# A fitted model's guesses for known or invented materials (not simulated directly)

compound & space group & theory & cohesive energy [eV/atom] \\
\hline
As₂LaPt₅ & R3̄m, No. 166 & ML-DFT (r2SCAN) & 5.42 \\
Al₄C₆O₂₇Si₆ & P2₁3, No. 198 & ML-DFT (r2SCAN) & 6.18 \\
K3TlI4 & I4/mmm & ML-r²SCAN+rVV10 & 2.82 \\
Na2CrUS4 & P2/m & ML-DFT (r2SCAN) & 4.34 \\
SrCa6Mg2 & C2/m & ML-DFT (r2SCAN) & 1.98 \\
Ba8PdZn2 & C2/m & ML-r²SCAN+rVV10 & 2.45 \\
MgO₆Sr₂Tl & I4₁/amd, No. 141 & ML-DFT (r2SCAN) & 4.29 \\
O₁₂P₃Se₂Tl & P4₂/n, No. 86 & ML-DFT (r2SCAN) & 4.51 \\
Ge₅Mg₆ & C2/m, No. 12 & ML-DFT (r2SCAN) & 2.82 \\
NPV₂ & P6₃/mmc, No. 194 & ML-DFT (r2SCAN) & 5.41 \\
N₂SrTm & Pmmn, No. 59 & ML-DFT (r2SCAN) & 5.16 \\
AlBeRbSeTe₂ & C222₁, No. 20 & ML-r²SCAN+rVV10 & 3.57 \\
CdSnY₂ & Pmmm, No. 47 & ML-DFT (r2SCAN) & 3.74 \\
NNp₂OP & P3m1, No. 156 & ML-DFT (r2SCAN) & 6.24 \\
BeCo₄Ni₃ & I4/mmm, No. 139 & ML-DFT (r2SCAN) & 4.64 \\
Ba3SrGe & Cc & ML-r²SCAN+rVV10 & 2.91 \\
As₂HgS₆Si & P2₁/c, No. 14 & ML-DFT (r2SCAN) & 3.16 \\
IrPd₃Rh₁₈Ru₂ & P2₁/m, No. 11 & ML-DFT (r2SCAN) & 5.40 \\
MgO₆PbTe & P4₂nm, No. 102 & ML-DFT (r2SCAN) & 4.12 \\
N₄TaTi₃ & Immm, No. 71 & ML-DFT (r2SCAN) & 6.90 \\
Tl₂B₁₀H₁₆C₃N₆ & P1, No. 1 & ML-r²SCAN+rVV10 & 4.69 \\
Au₃Ga₄Sm₂Zn & P4̄m2, No. 115 & ML-DFT (r2SCAN) & 3.82 \\
Ag₃Al₄Rh₃Sr₂ & P6/mmm, No. 191 & ML-DFT (r2SCAN) & 4.05 \\
AgGa₃La₅ & P6₃/mcm, No. 193 & ML-DFT (r2SCAN) & 3.90 \\